Formula, Space group, Theory, Result
C₁₆H₁₆ClNO₅, P2₁, ML-r2SCAN+rVV10 shifted to the HSE06 gap, static refractive index n(0) 1.73
MgCu₂Te₄, Fd-3m, ML-r2SCAN+rVV10, Debye temperature from the mean lattice vibrational frequency 238 K
Ca₂Rh₃ZnAs₄, P-6m2, ML-r2SCAN, interband part of Im ε(ω) at a photon energy of 3 eV 7.33
K₂PO₃F, Pnma, ML-r2SCAN, shear sound velocity 2.36 km/s
Ca2GaNb2, P4/mbm, ML-r2SCAN, Ranganathan–Ostoja-Starzewski anisotropy index 0.93
Mg₄GaIr, Pmmm, ML-r2SCAN, characteristic Debye temperature Θ 304 K
Cs2BaSrNb2Sn2O12, P63mc, ML-DD-r2SCANH with spin-orbit coupling, E_g^dir − E_g (DD-r2SCANH) 0.014 eV
AcCl₃, Cmcm, ML-r2SCAN+rVV10, Poisson ratio 0.284
CuMgNiCoSe₄, P2₁/m, ML-r2SCAN, daylight transmittance of a 10 nm film 44.1 %
Rb₁₀Ca₃Np₃IrO₂₃, P2₁/c, ML-r2SCAN shifted to the HSE06 gap + spin-orbit coupling, direct absorption onset at α = 1 μm⁻¹ 1.68 eV
SrScBS₄, P2₁/m, ML-r2SCAN, predicted energy gap including spin-orbit interaction 1.66 eV
BaAuRhS3, P21/m, ML-r2SCAN, hydrostatic pressure coefficient of the energy gap 4 meV/GPa